compound  method  remark  formation energy relative to the pure elements [eV/atom]
amorphous aluminum zirconium lanthanum oxynitride (Zr/(Al+Zr+La) = 0.33, La/(Al+Zr+La) = 0.33, N/(N+O) = 0.49)  ML-r²SCAN+rVV10  a learned potential made the glass  -2.51
amorphous Si87Ca13 oxynitride with 30% N  ML-r²SCAN+rVV10  a learned potential made the glass  -2.38
a-Al0.47Ta0.39Zr0.14O1.96  ML-r²SCAN+rVV10  a learned potential made the glass  -3.19
a-Si0.57La0.2Al0.17Ti0.06O1.81  ML-r²SCAN+rVV10  a learned potential made the glass  -3.20
amorphous Sn57Al30Ga7Zn6 oxide  ML-r²SCAN+rVV10  a learned potential made the glass  -2.14
Sn0.86W0.14 metallic glass  ML-r²SCAN+rVV10  a learned potential made the glass  0.25
Fe0.8Zr0.04B0.16 metallic glass  ML-r2SCAN meta-GGA  a learned potential made the glass  0.04
amorphous silicon calcium oxynitride (Ca/(Si+Ca) = 0.24, N/(N+O) = 0.2)  ML-r²SCAN+rVV10  a learned potential made the glass  -2.66